Estimates for ideal, clean interfaces

{"formula": "PtIn2(111) covered by Sc5Ge3(0001)", "xc": "ML-r²SCAN+rVV10", "work of separation [J m-2]": 2.73}
{"formula": "CoGe2(111) covered by TiN(100)", "xc": "ML-r²SCAN+rVV10", "work of separation [J m-2]": 1.26}